Compound  Symmetry  Functional  Valence-band spin-splitting coefficient α [eV Å]
Cs$_{4}$AuBr$_{3}$  Cmmm  ML-r²SCAN + SOC  0.0000
CaPbSiO5  P21  ML-r²SCAN + SOC  0.0959
C$_{16}$H$_{15}$N$_{3}$S$_{2}$  P$\bar{1}$  ML-r²SCAN + SOC  0.0000
Na$_{2}$(OH)Cl  P2$_{1}$/m  ML-r²SCAN + SOC  0.0000
Cs$_{5}$TlCl$_{6}$  C2/m  ML-r²SCAN + SOC  0.0000
Ag3Y2ScS6  C2/m  ML-r²SCAN + SOC  0.0000
Y2OBr3  C2/m  ML-r²SCAN + SOC  0.0000
TlBiI$_{4}$  P2$_{1}$/c  ML-r²SCAN + SOC  0.0000